Properties predicted by machine learning

When VTaBaO6 [No. 4] (at 300 K) is calculated with ML-r2SCAN, the percentage contribution of four-phonon processes to the scattering of heat-carrying phonons is 13. When SrAcAgTe2Se [Cmcm] (at 300 K) is calculated with ML-r2SCAN+rVV10, the percentage contribution of four-phonon processes to the scattering of heat-carrying phonons is 11. We ran ML-r2SCAN on Ag8Bi7RuF32 [I4/mmm] (at 300 K) and found that its percentage contribution of four-phonon processes to the scattering of heat-carrying phonons is 17. When InLiTeSe [No. 9] (at 300 K) is calculated with ML-r2SCAN+rVV10, the percentage contribution of four-phonon processes to the scattering of heat-carrying phonons is 16. We ran ML-r2SCAN+rVV10 on Li8PuS6 [R-3] (at 300 K) and found that its percentage contribution of four-phonon processes to the scattering of heat-carrying phonons is 9. When PbSbF5 [No. 14] (at 300 K) is calculated with ML-r2SCAN, the percentage contribution of four-phonon processes to the scattering of heat-carrying phonons is 18. We ran ML-r2SCAN on monoclinic perovskite ScBiO3 (at 300 K) and found that its percentage contribution of four-phonon processes to the scattering of heat-carrying phonons is 16. When SrTaOF5 [Pmmn] (at 300 K) is calculated with ML-r2SCAN, the percentage contribution of four-phonon processes to the scattering of heat-carrying phonons is 19.